Calculated results with some random noise added

Q: What does approximate HSE06 give for B on Si's site next to interstitial F in Si-I?
A: The neutral binding energy is 1.79 eV.

Task: estimate the approximate HSE06 result for the Al_Hf-Zr_Hf pair in polar orthorhombic HfO2.
Answer: fixed-charge binding energy for Al_Hf(0) + Zr_Hf(0) → Al_Hf–Zr_Hf(0) 0 eV

Task: estimate the approximate HSE06 result for a nearest-neighbor pair of a hydrogen atom at an interstitial site and a V_Ga vacancy in monoclinic Ga2O3 (remark: v_Ga–H_i can rearrange into a lower defect; the host may rearrange around v_Ga(-2); v_Ga can rearrange into a lower defect).
Answer: fixed-charge binding energy for v_Ga(-2) + H_i(+1) → v_Ga–H_i(-1) 2.59 eV